| Crystal | Symmetry | Functional | Result |
|---|---|---|---|
| LaYbO3 perovskite | - | ML-r2SCAN and HSE06 | electronic permittivity 3.92 |
| Sn2TeI2 | R-3m, #166 | ML-r2SCAN meta-GGA | electronic permittivity by r2SCAN 11.8 |
| FeAsS | P21/c, #14 | ML-r2SCAN meta-GGA | electronic permittivity 20.7 |
| LiCdGdO3 | P-1, #2 | ML-r2SCANh | electronic permittivity 3.81 |
| Ra8Ca8Mg7HgSe24 | Cmcm, #63 | ML-r2SCAN and r2SCAN+rVV10 | electronic permittivity 5.21 |
| MgCd3S4 | P-43m | ML-r2SCAN meta-GGA | electronic permittivity by r2SCAN 4.95 |
| Ra2Bi2O5 | P21/c, #14 | ML-HSE06, on the structure from r2SCAN+rVV10 | electronic permittivity in HSE06 4.68 |
| BaF2 | Fm-3m, #225 | ML-r2SCAN meta-GGA | electronic permittivity by r2SCAN 2.25 |
| AlTcSe4·3H2O | P63mc, #186 | ML-HSE06 hybrid DFT | electronic permittivity 4.54 |
| BeGa2SnAs4 | I-4, #82 | ML-r2SCANh | electronic permittivity 10.9 |
| Sr12MgSi5Te3Se8 | P2 | ML-r2SCAN meta-GGA | electronic permittivity by r2SCAN 6.07 |
| BaSrHfSe4S | P-1, #2 | ML-HSE06 hybrid DFT | electronic permittivity 6.50 |
| BaSi(BO3)2 | R-3c, #167 | ML-HSE06 hybrid DFT | electronic permittivity 2.94 |
| BaZn2O3 | I4/mmm, #139 | ML-HSE06 hybrid DFT | electronic permittivity 4.09 |
| FeSbO4 | I41md, #109 | ML-r2SCAN+U and HSE06 | electronic permittivity 4.59 |
| HfTiO4 | P-1 | ML-r2SCAN meta-GGA | electronic permittivity 5.22 |
| Sr3Sc2Cl2O9 | P1, #1 | ML-HSE06 hybrid DFT | electronic permittivity 3.33 |
| NaMn2Ag3Ge4O14 | P2/m, #10 | ML-r2SCAN meta-GGA | electronic permittivity 5.01 |
| Li4SrN2 | I41/amd, #141 | ML-r2SCAN meta-GGA | electronic permittivity 5.29 |
| Bi4TeS5 | P21/m, #11 | ML-HSE06 hybrid DFT | electronic permittivity 13.7 |
| Ca2HfMg2ZrO8 | Cmc21, #36 | ML-r2SCAN meta-GGA | electronic permittivity 3.66 |
| Ba2TeS | R3m, #160 | ML-HSE06 hybrid DFT | electronic permittivity 4.87 |
| C5H2Br2S3 | P21/c | ML-r2SCAN meta-GGA | electronic permittivity by r2SCAN 3.75 |
| MgTi(BO3)2 | P1, #1 | ML-HSE06 hybrid DFT | electronic permittivity 3.58 |
| Ba9Sn4Ge10P8 | P63mc | ML-r2SCAN meta-GGA | electronic permittivity by r2SCAN 11.9 |
| Ag2NiTiO4 | C2/c, #15 | ML-HSE06, on the structure from r2SCAN+U | electronic permittivity 5.78 |
| KNaTa2O6 | R3 | ML-r2SCAN meta-GGA | electronic permittivity 4.56 |
| MoOF | Cmcm, #63 | ML-r2SCAN+U+rVV10 and HSE06 | electronic permittivity 3.93 |
| BiCoIrO6 | P42nm | ML-HSE06 hybrid DFT | electronic permittivity 10.1 |
| Sr2NdAlO5 | P21 | ML-r2SCAN meta-GGA | electronic permittivity by r2SCAN 3.53 |
| NaCd2Zn2P3 | R-3m | ML-HSEsol | electronic permittivity 9.8 |
| Ta2AsPO10 | I4/mmm, #139 | ML-r2SCAN meta-GGA | electronic permittivity by r2SCAN 3.95 |